Properties predicted by machine learning for known or invented materials

Ru2Si/InP (110) interface by ML-DFT-r2SCAN → specific interface energy γ_i 0.79 J m-2
Ti3Ga/AlGaSb2 (110) interface by ML-DFT-r2SCAN → specific interface energy γ_i 0.65 J m-2
YIr/3C-SiC (100) interface by ML-DFT-r2SCAN → specific interface energy γ_i 1.18 J m-2
TiCr2 on Cd2SeTe(110) by ML-DFT-r2SCAN → specific interface energy γ_i 0.60 J m-2